Formula	Symmetry	Functional	ħω_p [eV]
Hf4GaC2Sb	P-6m2	ML-r2SCAN	4.53
Mg8Cu2Ga	C2/m	ML-r2SCAN	5.70
Nd4Zn3Sb8	P-42m	ML-r2SCAN	4.37
Hf6Sc3Zn12Ni4Au4	P-3	ML-r2SCAN	2.69
Sn2Si5Pb	Cmcm	ML-r2SCAN	2.73
La4TaNi4Ag	P4/mmm	ML-r2SCAN	3.46
WNiIr6	C2/m	ML-r2SCAN	4.36
Y4Zn2FeCo2Ru	P3m1	ML-r2SCAN	2.06
Sc4Nb2Al3Rh3	C2/c	ML-r2SCAN	2.16
Sr2SnN2	Cmce	ML-r2SCAN	0.89
Nb4Pt3Au2C3	I4mm	ML-r2SCAN	4.05
Sr2Au	Pnnm	ML-r2SCAN	2.76
Bi5Sn4	P-3m1	ML-r2SCAN	5.87
La9NpGe6Se6	Fm-3m	ML-r2SCAN	1.36
Sc4Mn2InSn2As3	Cmcm	ML-r2SCAN	2.21
Sc3Zr3NiSb2	P-62m	ML-r2SCAN	2.52